Estimated by a model fitted to DFT

We ran surrogate HSE06 on a nearest-neighbor pair of substitutional tungsten on the hafnium sublattice and phosphorus on the hafnium site in monoclinic HfO2 and found that its binding energy of the pair in charge state +2 is 0.31 eV. We ran ML-estimated HSE06 on the C interstitial with Te occupying one C site as its nearest neighbour in 4H-SiC and found that its fixed-charge binding energy (q = +4) is -1.93 eV. When Hf at a Ga site beside As on the N site in wurtzite GaN is calculated with ML-predicted HSE06, the binding energy in the neutral charge state is -0.17 eV.